CeIn4O6(OH)2Cl [Cc] by ML-r2SCAN+U → mean acoustic wave velocity 2.83 km/s
Al4GeLi7Mg2Pd3 [P2/c] by ML-DFT-r2SCAN → mean acoustic wave velocity 3.61 km/s
Ca4In9Mg3Ru4Zn8 [R-3m] by ML-DFT-r2SCAN → mean acoustic wave velocity 2.62 km/s
Cu2H10I2N2P4 [C2] by ML-r2SCAN+rVV10 → mean acoustic wave velocity 1.67 km/s